In place of calculations or measurements, all entries below give a machine-learned model's estimate of what the named method would yield. Some random noise has been added.

For a single tungsten interstitial at the interface of HfRu on Si (110) (remark: an idealized interface), the ML-DFT (r2SCAN) energy of segregation (dopant at the optimal interface site minus dopant in the semiconductor) is -3.30 eV.
ML-DFT (r2SCAN) puts the solute segregation energy (energy with the dopant at its preferred interface site less that with it in the semiconductor) for an interstitial tantalum atom placed at the Mo3Ga-on-Si (111) interface (remark: an idealized interface) at about -2.7 eV.
[ML-DFT (r2SCAN)] The segregation energy (minimum dopant energy over interface sites minus its energy within the semiconductor) for interstitial tantalum at the buried interface of ScSi-covered Si (111) (remark: an idealized interface) is -1.7 eV.
The ML-DFT (r2SCAN) prediction for the dopant segregation energy (best interface site relative to the semiconductor interior, negative if the interface is preferred) of tin occupying one Ge site at the NbNi3 (relaxed from COD 1522733)/Ge (111) interface (remark: an idealized interface) is -0.56 eV.
ML-DFT (r2SCAN) interface segregation energy (lowest-energy interface site minus semiconductor bulk site) for an extra niobium atom between lattice sites at the junction of Y (hcp) and Si (110) (remark: an idealized interface): -3.2 eV.
The ML-DFT (r2SCAN) prediction for the energy of segregation (dopant at the optimal interface site minus dopant in the semiconductor) of an interface between a-Sc2O3 and Si3Ge (001) containing interstitial fluorine (remark: an idealized interface; a learned potential made the glass) is -1.9 eV.
If ML-DFT (r2SCAN) is used for an interstitial cobalt atom located at the Si (111)/Zr2Si boundary (remark: an idealized interface), the resulting segregation energy (minimum dopant energy over interface sites minus its energy within the semiconductor) is -2.1 eV.
